Task: estimate the ML-r2SCAN result for the Al₂O₃–largely disordered Au₃Pb interface (remark: a learned potential made the glass).
Answer: unrelaxed work of adhesion 0.5 J/m^2

Task: estimate the ML-r2SCAN result for the ZrO₂–crystalline Y₃Si interface (remark: a learned potential made the glass).
Answer: unrelaxed work of adhesion 4.6 J/m^2

Q: What does ML-r2SCAN give for the HfO₂–crystalline Nb₃Ta interface (remark: a learned potential made the glass)?
A: The unrelaxed work of adhesion is 3.0 J/m^2.

Q: What does ML-r2SCAN give for the Al₂O₃–Al₃Ir interface (remark: a learned potential made the glass)?
A: The unrelaxed work of adhesion is 1.8 J/m^2.